Machine-learning estimates, not calculations

Crystal, Symmetry, Case, Method, Remark, Result
zinc-blende SiC, -, Nb–O defect pair (Nb_Si–O_i), ML-HSE06, shallow levels aren't counted, trap depth E_c − E_t (+1/0) 0.2 eV
monoclinic HfO2, -, B–Sn defect pair (BHf–SnHf), surrogate HSE06, shallow levels aren't counted, trap depth E_c − E_t (-1/-3) 1.29 eV
baddeleyite (ZrO2), -, Si–Cr defect pair (Si_O–Cr_i), ML-HSE06, shallow levels aren't counted, trap depth E_c − E_t (-1/-2) 0.78 eV
ordered Hf0.5Zr0.5O2, Pc, "Cu–N defect pair (Cu_Zr–N_i), an ordered alloy", ML-HSE06, shallow levels aren't counted, trap depth E_c − E_t (+2/+1) 4.01 eV
beta-Ga2O3, C2/m, Ti–W defect pair (TiGa–WGa), estimated HSE06, shallow levels aren't counted, trap depth E_c − E_t (+3/+2) 2.12 eV
zinc-blende BN, -, Ti–Be defect pair (Ti_B–Be_i), ML-HSE06, shallow levels aren't counted, trap depth E_c − E_t (+1/0) 1.15 eV
diamond cubic Si, Fd-3m, S–Be defect pair (S_Si–Be_i), ML-estimated HSE06, shallow levels aren't counted, trap depth E_c − E_t (+2/+1) 0.69 eV
zinc-blende ZnS, F-43m, N on S's site next to P on S's site, estimated HSE06, shallow levels aren't counted, trap depth E_c − E_t (0/-2) 2.05 eV
zinc-blende GaSb, F-43m, Ni on Ga's site next to a vacancy of Ga, ML-predicted HSE06, shallow levels aren't counted, trap depth E_c − E_t (-2/-3) 0.26 eV
wurtzite AlN, P63mc, Sr on Al's site next to a vacancy of N, ML-HSE06, shallow levels aren't counted, trap depth E_c − E_t (+2/+1) 3.86 eV
cassiterite (SnO2), -, Mn–S defect pair (MnSn–SO), ML-estimated HSE06, shallow levels aren't counted, trap depth E_c − E_t (+5/+3) 1.8 eV